# Output of a DFT surrogate for known or invented materials (not first-principles results)

Formula & Symmetry & Case & Functional & Remark & Result \\
\hline
melt-quenched amorphous tin barium silicon gallium oxide (Ba/(Sn+Ba+Si+Ga) = 0.29, Si/(Sn+Ba+Si+Ga) = 0.24, Ga/(Sn+Ba+Si+Ga) = 0.14) & - & - & ML-r²SCAN & a learned potential made the glass & static dielectric constant 11 \\
hexagonal SrMgB2O5 & P63/mcm, #193 & - & ML-r²SCAN & - & hole mass 2.0 m_e \\
hexagonal LaMgPd4(10-13) surface & P63mc, #186 & - & ML-r²SCAN & - & surface energy 1.3 J/m2 \\
interface of Ga0.9375In0.0625As with AlSb0.625As0.375 (substrate: In0.375Al0.625As(001)) & - & - & ML-HSE06 + SOC & this method failed a lab check & electron barrier from the first layer into the second 0.6 eV \\
rhombohedral GaSb3O6 & R3m, #160 & - & ML-r2SCAN+rVV10 & - & bulk modulus 44 GPa \\
a-Ta0.8Ge0.2O2.4 on a 4H-SiC substrate & - & - & ML-r2SCAN with hybrid band edges & a learned potential made the glass; this method failed a lab check & electron barrier 0.5 eV \\
H in Ag at 500 K & - & - & ML-r²SCAN & - & free energy of segregation to grain boundaries 0.0 eV \\
amorphous Al0.8Si0.2O1.6 on SiGe3 & - & - & ML-r2SCAN with hybrid band edges & a learned potential made the glass; this method failed a lab check & electron barrier 2.7 eV \\
interface of YScO3 with Ba0.5Ca0.5Sn0.75Ti0.25O3 (substrate: Ca0.5Pb0.5SnO3(001)) & - & - & an ML model of a dielectric-dependent hybrid + SOC & this method failed a lab check & hole barrier from the first layer into the second 0.6 eV \\
bilayer of LuOI & - & - & ML-r2SCAN+rVV10 & this method failed a lab check & work of separation 0.26 J/m² \\
amorphous Sb29Ge71 & - & - & ML-r2SCAN with HSE06's shift & a learned potential made the glass; this method failed a lab check & estimated Tauc gap 0.3 eV \\
BaSn2O5 & I-4m2 & at 300 K & ML-r²SCAN & - & isotopically pure lattice thermal conductivity 4 W/(m K) \\
Tl2HfO4S & Pc & - & ML-r2SCAN+rVV10, averaged at 300 K & - & mean hole mass 1.3 mₑ \\
orthorhombic Hf3PdAu2In2Al & Amm2, #38 & - & ML-r²SCAN & - & bulk modulus 140 GPa \\
Sc2O(SO4)2 & P-1 & (001) surface & ML-r²SCAN & - & surface energy 0.4 J/m2 \\
monoclinic Sc3SnSe2 & C2/m, #12 & - & ML-r²SCAN & - & estimated band gap 0.0 eV \\
SrZnF4 & P6 & - & ML-HSE & - & electronic permittivity 2.1 \\
orthorhombic NaCd2CrF8 & Cmmm, #65 & T = 300 K & ML-r2SCAN+U & - & isotopically pure lattice thermal conductivity 3.1 W/(m K) \\
orthorhombic CuGe3N4 & Aea2, #41 & - & ML-r2SCAN+rVV10 & - & bulk modulus 162 GPa \\
hexagonal TiRu3 & P-6m2, #187 & - & ML-r²SCAN & - & mean linear thermal expansion at 300 K 8 ppm/K \\
orthorhombic SrB2S3O13 & Pnma, #62 & neutral V_O defect, oxygen chemical potential at its upper limit & ML-r²SCAN & - & formation energy 2.5 eV \\
CoSi2(111)–1L InSe interface & - & - & ML-r2SCAN+rVV10 & - & unrelaxed work of separation 0.3 J/m² \\
ZrTe2–1L PtSe2 interface & - & - & ML-r2SCAN+rVV10 with HSE06 band edges & this method failed a lab check & electron barrier 0.9 eV \\
CaO2(001)/PbTe(100) heterojunction & - & - & ML-r2SCAN+rVV10 with HSE06 band edges & - & valence offset (film less substrate) -1.8 eV \\